Estimates for ideal, clean interfaces

## BaAgSb (10-10) grown on ScNbO4 (010)
estimated r2SCAN+rVV10 results
work of separation (WoS): 0.6 J/m²

## FePd (101) grown on MgTa2O6 (101)
estimated r2SCAN+rVV10 results
remark: this method failed a lab check: work of separation
work of separation (WoS): 1.1 J/m²